K<sub>2</sub>Ge<sub>3</sub>As<sub>3</sub> [#58] / ML-hybrid DFT (HSE06) / predicted E<sub>g</sub> 1.62 eV
Rb<sub>6</sub>AuBr<sub>2</sub>I<sub>3</sub> [#12] / ML-hybrid DFT (HSE06) / predicted E<sub>g</sub> 4.25 eV
NaLi2AgH4 [I-42m] / ML-hybrid DFT (HSE06) / predicted E<sub>g</sub> 3.54 eV
Ga3AsS3 [Pmn21] / ML-HSEsol / predicted E<sub>g</sub> 2.07 eV